Rough figures, taken from calculations and perturbed at random

approximate HSE06 hybrid DFT predicts that the Li_Al–C_N center in 2H-aluminum nitride (remark: C_N–Li_Al(+2) has rearranged away from the named sites; C_N–Li_Al can rearrange into a lower defect) has a binding energy of the complex (> 0 is attractive) for (C_N–Li_Al) (q = +2) formed from C_N (q = +1) + Li_Al (q = +1) of 4.13 eV.
approximate HSE06 hybrid DFT predicts that the Ti_Al–Ge_Al center in alpha-aluminum oxide (R-3c) has a binding energy of the complex (> 0 is attractive) for (Ge_Al–Ti_Al) (q = -2) formed from Ge_Al (q = -1) + Ti_Al (q = -1) of -0.25 eV.
approximate HSE06 hybrid DFT gives the V_O–Si_Ge center in rutile germania a binding energy of the complex (> 0 is attractive) for (Si_Ge–V_O) (q = 0) formed from Si_Ge (q = 0) + V_O (q = 0) of 0.42 eV.
approximate HSE06 hybrid DFT predicts that the Sc_Mg–Al_Mg center in rock salt magnesium oxide (remark: at or just beyond a band edge in HSE06) has a (0/+) CTL below the CBM of -0.59 eV.
approximate HSE06 hybrid DFT gives the H_i–Sr_Hf center in monoclinic hafnia (remark: the host may rearrange around Sr_Hf–H_i(+1); the host may rearrange around Sr_Hf(0)) a binding energy of the complex (> 0 is attractive) for (Sr_Hf–H_i) (q = +1) formed from Sr_Hf (q = 0) + H_i (q = +1) of 0.26 eV.
approximate HSE06 hybrid DFT predicts that the V_P–C_P center in cubic indium phosphide (F-43m) has a binding energy of the complex (> 0 is attractive) for (C_P–V_P) (q = 0) formed from C_P (q = -1) + V_P (q = +1) of 0.69 eV.
approximate HSE06 hybrid DFT gives As on Te's site next to As on Te's site in zinc-blende CdTe (F-43m) (remark: a lower state of As_Te–As_Te(+1) may be missing) a (+/2+) CTL above the VBM of 0.19 eV.
approximate r2SCAN meta-GGA gives B migration by the interstitial mechanism in WSe2 (P63/mmc) (bulk 2H, charge -1) a migration barrier in the (0 0 1) plane of 1.55 eV.
approximate HSE06 hybrid DFT predicts that arsenic diffusing interstitially in anatase titanium dioxide (charge state +5) has a migration barrier in all three dimensions of 1.52 eV.
approximate HSE06 hybrid DFT gives Al on Ga's site next to N on O's site in beta-Ga2O3 (C2/m) (remark: Al_Ga–N_O(+5) may not be converged; Al_Ga–N_O(+4) has rearranged away from the named sites; the host may rearrange around Al_Ga–N_O(+4); the host may rearrange around Al_Ga–N_O(+5)) a (4+/5+) CTL below the CBM of 3.21 eV.
approximate r2SCAN meta-GGA predicts that germanium diffusing interstitially in diamond-cubic silicon (charge state 0) has a migration barrier in all three dimensions of 0.17 eV.
approximate HSE06 hybrid DFT predicts that C on O's site next to Si on Zr's site in monoclinic ZrO2 (P21/c) has a (3+/4+) CTL above the VBM of 3.36 eV.